junction between Si0.4375Ge0.4375Sn0.125 and Si0.71875Ge0.28125, coherently strained to (110)-oriented Si
functional: ML-HSE06+SOC
remark: this method failed a lab check
electron barrier from the first layer into the second: 0.24 eV